Estimated by a model fitted to DFT

ML-HSE06 gives the H-Na pair (H(i)–Na(Hf)) in polar orthorhombic hafnium oxide (Pca2_1) (remark: shallow levels aren't counted) a (0/+) defect level below the bottom of the conduction band of 5.31 eV.